Estimates, from a fitted model

Columns: ML-estimated band gap [eV]; ML-estimated volume modulus [GPa]
Cu1.7Bi0.3O = 1.61 79
Ba2SrS5 = 2.64 39.6
PrGdO3 = 5.19 139
La2Ga4O9 = 4.33 135
Cs0.29Rb0.71SnI3 = 1.50 12.8
MgZn2Te3 = 2.58 45.4
YGeBO4 = 4.06 106
ZrS0.21Se1.79 = 1.07 37.3
BeTeO3 = 4.36 43.0
La0.5Y0.5H3 = 2.26 72
Na4Si2O5 = 5.98 58
Ba3.2InCd0.8AgSe6 = 2.08 42.3
NaPS2 = 2.57 20.8
Y2CdSe0.78S3.22 = 2.39 69
SbAgWO6 = 2.97 108
Pb1.99Sn0.01SeO = 0.72 48.5